Estimated by a model fitted to DFT

- technetium(0001) deposited on monoclinic alumina(100): surrogate r2SCAN+rVV10 (remark: this method failed a lab check: work of separation) work of separation 1.04 J/m²
- ZrRh3(100) deposited on VRh3(110): surrogate r2SCAN+rVV10 work of separation 5.3 J/m²
- platinum(111) on Fe2P-type palladium silicide (0001): surrogate r2SCAN+rVV10 (remark: this method has passed no lab check, and failed one on pairs that react) work of separation 3.52 J/m²
- zinc tin arsenide (110) deposited on silicon diselenide (010): surrogate r2SCAN+rVV10 work of separation 0.18 J/m²